Y2MnGaO6 [P21/c, no. 14]
functional: ML-r2SCAN+U
hole effective mass: 3.3 m₀

Zn2SnO4 [C2]
functional: ML-r2SCAN
hole effective mass: 2.79 m₀

CaNiSiO4 [P42/m, no. 84]
functional: ML-r2SCAN+U
hole effective mass: 6.8 m₀

Cs2Cu3PbF12 [P21/c]
functional: ML-r2SCAN
hole effective mass: 11.3 m₀